ML estimates for known or invented materials

Ca4Zr4O11 (P1) / ML-r2SCAN meta-GGA / hole polaron binding energy: 184 meV
monoclinic NaNd2O6Sb (C2/m) / ML-r2SCAN meta-GGA / hole polaron binding energy: 271 meV
tetragonal dibarium stannate (Ba2SnO4) (P4_122) / ML-r2SCAN meta-GGA / hole polaron binding energy: 294 meV
SrCdOTe (P63mc) / ML-r2SCAN meta-GGA / hole polaron binding energy: 56 meV
orthorhombic Se5Sr3Zr (Cmcm) / ML-r2SCAN+rVV10 and r2SCAN / hole polaron binding energy: 50 meV
P2O3 (P21/c) / ML-r2SCAN+rVV10 and r2SCAN / hole polaron binding energy: 179 meV
orthorhombic CeCuRbS3 (Cmcm) / ML-r2SCAN meta-GGA / hole polaron binding energy: 79 meV
orthorhombic O4Se3Sm4 (Amm2) / ML-r2SCAN meta-GGA / hole polaron binding energy: 66 meV